Machine-learning estimates, not calculations

Calculations on the C–Ca complex (C_Si–Ca_Si) in α-quartz silica with ML-predicted HSE06 (remark: shallow levels aren't counted) yield a charge-state transition level (0/-1) referenced to the VBM of 2.48 eV.
Calculations on the Cl–vacancy complex (Cl_Si–V_Si) in 4H-silicon carbide with ML-HSE06 (remark: shallow levels aren't counted) yield a charge-state transition level (-2/-3) referenced to the VBM of 3.08 eV.
With surrogate HSE06, we obtain for the P–Sr complex (P_O–Sr_Hf) in hafnium oxide (HfO2) (space group Pca2_1) (remark: shallow levels aren't counted) a charge-state transition level (+1/-1) referenced to the VBM of 2.84 eV.